# Output of a DFT surrogate for possibly hypothetical materials (not simulated directly)

- Ba3AlN3 (P63/m): ML-r2SCAN (remark: without LO-TO splitting) maximum zone-center phonon frequency (no LO-TO splitting) 700 cm⁻¹
- Al₀.₆₂₅In₀.₃₇₅P/GaP₀.₁₈₇₅As₀.₈₁₂₅ heterojunction grown on GaAs(001): ML-HSE06 + spin-orbit coupling (remark: this method failed a lab check) conduction-band offset (GaAs₀.₈₁₂₅P₀.₁₈₇₅ minus In₀.₃₇₅Al₀.₆₂₅P) 0.06 eV
- Ce3Ag4Sn4 (Immm), (114) surface: ML-r2SCAN work function φ 3.80 eV
- amorphous La84Ni10Ge6 oxide: ML-r2SCAN (remark: a learned potential made the glass) static dielectric constant 24.9
- KScCl₃(101̄1) surface (P6₃/mmc): ML-r²SCAN+rVV10 work function φ 2.93 eV
- BeIn3BiPt3S10 (R-3): ML-r2SCAN bulk modulus B_0 79 GPa
- NbGa3 on Ge(001): ML-r²SCAN with HSE06 band edges (remark: this method failed a lab check) n-type Schottky barrier height 0.54 eV
- P63/mmc Ti2GaN(0001) on Cmce Ga(100): ML-r²SCAN+rVV10 (remark: this method failed a lab check) interfacial work of separation 3.68 J/m^2
- amorphous Ta-Hf-O (cation ratio Ta:Hf = 56:44): ML-r²SCAN+rVV10 (remark: a learned potential made the glass) E-modulus 113 GPa
- I4/mmm ZrH2(101) on R-3 Te4O9(0001): ML-r²SCAN+rVV10 with HSE06 band edges (remark: this method failed a lab check) n-type Schottky barrier height 0.50 eV
- ordered ZnTe₀.₈Se₀.₂ (I4̄), selenium vacancy (VSe): ML-HSE06 (remark: further charges may be stable) (1+/0) level relative to the valence band maximum 0.90 eV
- V₂WIn(111) surface (Fm3̄m): ML-r2SCAN surface energy per unit area 2.19 J/m^2
- ZrTe₂(0001) on Sc₂O₃(100): ML-r²SCAN+rVV10 with HSE06 band edges (remark: this method failed a lab check) n-type Schottky barrier height 2.75 eV
- ZnCuAg₆Pt₆(112) surface (P4/mmm): ML-r2SCAN work function φ 4.88 eV
- TaN/β-Ga₂O₃(100) stack: ML-r²SCAN with HSE06 band edges (remark: this method failed a lab check) n-type Schottky barrier height 0.24 eV
- YbTe2PtS (P63mc): ML-r²SCAN+rVV10 modulus of rigidity 19.6 GPa